Machine-learning estimates, not calculations

Q: What does ML-estimated HSE06 give for F at an interstitial site with an interstitial K atom as its nearest neighbour in low quartz (SiO2) (remark: shallow levels aren't counted)?
A: The +1/0 thermodynamic level (from VBM) is 0.93 eV.

Q: What does ML-estimated HSE06 give for Ti on Si's site next to interstitial vanadium (V, which isn't a vacancy) in diamond cubic Si (Fd-3m)?
A: The E_bind (Fermi energy at the conduction band edge, positive means attraction) is 0.44 eV.

Task: estimate the ML-estimated HSE06 result for a complex of Ca on the B site and substitutional Ge on the B sublattice in h-BN (P63/mmc) (remark: shallow levels aren't counted).
Answer: ε(+2/+1) − E_V 0.56 eV

Q: What does ML-predicted r2SCAN give for migration of interstitial Pd in AlAs (F-43m) (zinc-blende, charge 0)?
A: The migration barrier is 0.44 eV.

Task: estimate the surrogate HSE06 result for C replacing a P atom paired with an extra, interstitial Cr atom in zinc-blende InP (F-43m).
Answer: binding energy for all-neutral constituents 1.74 eV

Q: What does estimated HSE06 give for the I_O-Y_Si pair in orthorhombic Si2N2O?
A: The pair binding energy at total charge +3 is 2.27 eV.

Task: estimate the surrogate r2SCAN result for Se in interstitial configuration with charge +4 in ZrO2 (P21/c) (monoclinic).
Answer: migration enthalpy 2.65 eV

Q: What does surrogate HSE06 give for substitutional Cl on the As sublattice next to substitutional Ti on the B sublattice in cubic BAs (F-43m)?
A: The binding energy of the pair in charge state -1 is 1.28 eV.

Q: What does ML-estimated r2SCAN give for P atom at an interstitial site in charge state +1 in Al2O3 (corundum)?
A: The rate-limiting migration barrier is 1.92 eV.

Task: estimate the estimated HSE06 result for S on N's site next to interstitial K in wurtzite AlN.
Answer: reaction energy gain for S_N(0) + K_i(+1) + e⁻ → S_N–K_i(0) 0.98 eV

Q: What does ML-estimated r2SCAN give for Al_i in charge state 0 in zinc-blende ZnTe?
A: The hopping barrier for long-range diffusion is 1.02 eV.

Task: estimate the ML-estimated r2SCAN result for interstitially diffusing Ni in charge state +1 in LiTaO3 (R3c) (rhombohedral).
Answer: rate-limiting migration barrier 1.31 eV

Q: What does estimated HSE06 give for C on Zr's site next to Sr on Hf's site in HfZrO4 (Pc) (an ordered alloy)?
A: The binding energy for C_Zr(0) + Sr_Hf(-2) → C_Zr–Sr_Hf(-2) is 1.09 eV.

Q: What does estimated HSE06 give for a complex of an O_S substitution and a Mn_i interstitial in 2H-MoS2 (remark: shallow levels aren't counted)?
A: The energy of the +1/0 transition below the conduction band bottom is 0.22 eV.

Q: What does surrogate HSE06 give for the complex formed by Si-site vanadium and Si-site Ti in 4H-SiC?
A: The pairing energy for n-type limit, E_F = E_c (isolated defects minus complex) is 0.06 eV.

Task: estimate the ML-estimated HSE06 result for the 1NN complex of the C_i defect with a single Cu interstitial in rutile SnO2.
Answer: neutral binding energy 1.24 eV

Q: What does ML-estimated HSE06 give for a single F atom replacing O adjacent to K on the Zn sublattice in wurtzite ZnO (P63mc)?
A: The binding energy for E_F pinned at the valence band's top is 0.72 eV.

Q: What does ML-r2SCAN give for W_Zn bound to a nearest-neighbour Zn vacancy with charge -2 in zinc-blende ZnS?
A: The energy barrier for diffusion (excluding formation) is 1.69 eV.

Task: estimate the surrogate HSE06 result for interstitial C next to interstitial Na in monoclinic HfO2 (P21/c) (remark: shallow levels aren't counted).
Answer: +1/-1 thermodynamic level (from VBM) 3.29 eV

Task: estimate the surrogate HSE06 result for Li on Ga's site next to interstitial F in β-Ga2O3 (remark: shallow levels aren't counted).
Answer: transition level above valence band (+1/0) 1.04 eV

Q: What does surrogate HSE06 give for a complex of Zn at a C site and an extra, interstitial F atom in cubic diamond (C)?
A: The binding energy at E_F = mid-gap is 1.06 eV.

Task: estimate the ML-estimated HSE06 result for one N atom in place of a host Ga atom and Li at an interstitial site side by side in hexagonal GaN (remark: shallow levels aren't counted).
Answer: transition level below conduction band (+1/0) 1.28 eV

Q: What does surrogate HSE06 give for a complex of substitutional Cu on the Si sublattice and Sb at a Si site in hafnon (HfSiO4) (remark: shallow levels aren't counted)?
A: The E(+1/0) − E_VBM is 1.23 eV.

Q: What does ML-predicted HSE06 give for the Na_W-P_S pair in bulk 2H-WS2?
A: The binding energy of the -3 complex is -0.53 eV.